Machine-learning estimates, not calculations

Q: What does ML-r2SCAN+rVV10 give for TiAl(101)/TiN(001) (rock salt structure) (remark: this method has passed no lab check, and failed one on pairs that react)?
A: The work of separation is 2.05 J/m².

Task: estimate the ML-r2SCAN+rVV10 result for I41/amd Sn(100) on Pmn21 Cu2CdGeS4(010) (remark: this method failed a lab check: work of separation).
Answer: work of separation 0.45 J/m²

Q: What does ML-r2SCAN+rVV10 give for P6/mmm MgB2(10-10) on top of P21/c Sr2B2O5(001) (remark: this method failed a lab check: work of separation)?
A: The work of separation is 1.48 J/m².

Task: estimate the ML-r2SCAN+rVV10 result for P63/mmc TaS2(0001) on top of P63/mmc Nd(0001).
Answer: work of separation 2.55 J/m²

Q: What does ML-r2SCAN+rVV10 give for I4/mmm In(101) on top of P63/mcm Sc5Si3(0001)?
A: The work of separation is 2.14 J/m².

Task: estimate the ML-r2SCAN+rVV10 result for Fm-3m ThGe(100) on top of R-3m RbSmO2(0001) (remark: this method failed a lab check: work of separation).
Answer: work of separation 0.3 J/m²

Task: estimate the ML-r2SCAN+rVV10 result for Fm-3m PtIn2(111) on top of Pm-3m Ti3AlN(111).
Answer: work of separation 2.29 J/m²

Task: estimate the ML-r2SCAN+rVV10 result for Im-3m W(111) on top of P4/mbm Hf3Ge2(111).
Answer: work of separation 4.34 J/m²

Q: What does ML-r2SCAN+rVV10 give for Pmmn RuB2(001) on top of Imma BaAg2(011)?
A: The work of separation is 2.16 J/m².

Task: estimate the ML-r2SCAN+rVV10 result for Fm-3m Ir(111) on Cmcm Pd3S(111).
Answer: work of separation 3.54 J/m²

Task: estimate the ML-r2SCAN+rVV10 result for P63/mmc MnTe(10-10) on top of Fm-3m BaS(100).
Answer: work of separation 0.34 J/m²

Task: estimate the ML-r2SCAN+rVV10 result for Fm-3m Rh(100) on top of Fd-3m YRh2(110).
Answer: work of separation 4.06 J/m²